According to ML-r²SCAN, Pt5AgZn4 (space group P4/mmm) has an absorption cross section per unit volume of a small sphere in water from 700 to 1350 nm of 5.49 μm²/μm³.
According to ML-r²SCAN, LuNi<sub>2</sub>Cu<sub>2</sub>Al (space group Cmmm, no. 65) has an absorption cross section per unit volume of a small sphere in water from 700 to 1350 nm of 4.51 μm²/μm³.
According to ML-r2SCAN+rVV10, Cu2Dy2S5 (space group C2/m) has an absorption cross section per unit volume of a small sphere in water from 700 to 1350 nm of 10.8 μm²/μm³.
At the ML-r²SCAN level, Ca<sub>2</sub>Mg<sub>6</sub>Si<sub>3</sub> (space group P-62m, no. 189) shows an absorption cross section per unit volume of a small sphere in water from 700 to 1350 nm of 5.15 μm²/μm³.